double perovskite Sr₂CdTeO₆ / ML-DFT-HSE06 / below-gap reflectance 0.097
Tl2PbMnBr6 in R-3 / ML-DFT-HSE06 / below-gap reflectance 0.126
Tl₂CaCl₄ in Pbam, #55 / ML-DFT-HSE06 / below-gap reflectance 0.090
CrPS4 in Cmcm / ML-PBEsol+U / below-gap reflectance 0.216
Ra₃MgTa₂O₉ in P3̄m1, #164 / ML-DFT-HSE06 / below-gap reflectance 0.115
Mg4Cd3GaCuS9 in P-1 / ML-DFT-HSE06 / below-gap reflectance 0.136
Cs₆UGe₃O₁₂ in R3̄, #148 / ML-DFT-r2SCAN / below-gap reflectance 0.070
SmCrTeO₆ in P3̄1c, #163 / ML-r²SCAN+U and HSE06 / below-gap reflectance 0.103
cubic potassium hexafluoromanganate(IV) / ML-r²SCAN+U and HSE06 / below-gap reflectance 0.0337
BaLa2CoSe5 in I4/mcm / ML-DFT-HSE06 / below-gap reflectance 0.208
ScNbO₄ (scandium niobate) in Pmmm, #47 / ML-DFT-HSE06 / below-gap reflectance 0.136
YMn₂Ge₂BiO₁₂ in P1̄, #2 / ML-DFT-HSE06 / below-gap reflectance 0.148
K₂Sb(CO₃)₂F₃ in Pbcn, #60 / ML-DFT-HSE06 / below-gap reflectance 0.0397
Sr3TeO4I2 in Amm2 / ML-DFT-HSE06 / below-gap reflectance 0.098
Mo₂Si₄Se₇(AsSe₄)₄ in P1̄, #2 / ML-DFT-HSE06 / below-gap reflectance 0.192
Li₂PdCl₄ in Cmce, #64 / ML-DFT-HSE06 / below-gap reflectance 0.083